Predictions of a model fitted to DFT for real and hypothetical materials

Compound & Space group & System & Theory & Remark & Result \\
\hline
Fe$_3$Cr$_2$Ge$_3$(0 0 1) surface & Cmmm & - & ML-DFT (r2SCAN) & - & work function 4.5 eV \\
Pd$_5$Fe$_4$Zn$_3$TaCa & R3m & - & ML-DFT (r2SCAN) & - & predicted band gap 0.0 eV \\
Ca$_{0.5}$Pb$_{0.5}$HfO$_3$/LaScO$_3$ on a (001) LaLuO$_3$ substrate & - & - & an ML model of a dielectric-dependent hybrid+SOC & this method failed a lab check & hole barrier from the first layer into the second 0.9 eV \\
Zr & P6$_3$/mmc & dilute solid solution of lanthanum & ML-DFT (r2SCAN) & - & heat of solution from its element 0.7 eV \\
CrBaSO$_6$ & C2 & - & ML-DFT (r2SCAN) & - & mean electron effective mass 18 m_e \\
U$_2$Hf$_6$PuTe$_6$Se$_{12}$ & P$\bar{3}$1m & - & ML-r2SCAN+rVV10 & - & formation energy -1.3 eV/atom \\
P63/mmc Ta2GaC(0001) on Fm-3m NaCl(110) & - & - & ML-r2SCAN+rVV10 with HSE06 band edges & this method failed a lab check & electron barrier 1.2 eV \\
AuCuBa$_3$(3 1 $\bar{1}$) surface & C2/m & - & ML-RPBE & - & adsorption energy of O by RPBE -2.1 eV \\